Machine-learning estimates, not calculations

ZrRu(100) [Pm3̄m]/CaO(100) [Fm3̄m] | ML-r2SCAN+rVV10 (remark: this method failed a lab check: work of separation) | work of separation per unit area: 2.4 J m-2
TaN(101̄1) [P6̄m2]/CrO₂(100) [P4₂/mnm] | ML-r2SCAN+rVV10 | work of separation per unit area: 3.87 J m-2
LaMg₃(110) [Fm3̄m]/PtIn₂(110) [Fm3̄m] | ML-r2SCAN+rVV10 | work of separation per unit area: 2.1 J m-2
Pd(110) [Fm3̄m]/SiO₂(011̄1) [P3₂21] | ML-r2SCAN+rVV10 (remark: this method failed a lab check: work of separation) | work of separation per unit area: 1.35 J m-2
Hf₃Ge₂(111) [P4/mbm]/CaZn₂P₂(101̄1) [P3̄m1] | ML-r2SCAN+rVV10 (remark: this method failed a lab check: work of separation) | work of separation per unit area: 1.84 J m-2
I4/mcm Ni2B(101) on Fd-3m Ge(111) | ML-r2SCAN+rVV10 (remark: this method failed a lab check: work of separation) | work of separation per unit area: 2.73 J m-2
TaC(100) [Fm3̄m]/YNiBi(100) [F4̄3m] | ML-r2SCAN+rVV10 (remark: this method failed a lab check: work of separation) | work of separation per unit area: 1.84 J m-2
WB₂(101̄2) [P6₃/mmc]/NdSe(100) [Fm3̄m] | ML-r2SCAN+rVV10 | work of separation per unit area: 2.1 J m-2
TiGe₂(010) [Fddd]/TaN(101̄0) [P6̄2m] | ML-r2SCAN+rVV10 | work of separation per unit area: 3.08 J m-2
Tl(0001) on PtSi(111) (MnP structure) | ML-r2SCAN+rVV10 (remark: this method has passed no lab check, and failed one on pairs that react) | interface separation energy: 1.44 J m-2
BeSiN₂(100) [Pna2₁]/RbNdSe₂(0001) [R3̄m] | ML-r2SCAN+rVV10 | work of separation per unit area: 0.38 J m-2
MnTe(0001) [P6₃/mmc]/CuI(101̄0) [P6₃mc] | ML-r2SCAN+rVV10 | work of separation per unit area: 0.52 J m-2
Ga(111) [Cmce]/Hf₃Al₃C₅(0001) [P6₃/mmc] | ML-r2SCAN+rVV10 | work of separation per unit area: 2.2 J m-2
VNi₃(001) [I4/mmm]/VRh₃(100) [Pm3̄m] | ML-r2SCAN+rVV10 | work of separation per unit area: 5.41 J m-2
Cu₂GeS₃(010) [Cc]/SrSe(100) [Fm3̄m] | ML-r2SCAN+rVV10 | work of separation per unit area: 0.45 J m-2
FeB(110) [Pnma]/TaNi₂(112) [I4/mmm] | ML-r2SCAN+rVV10 | work of separation per unit area: 4.44 J m-2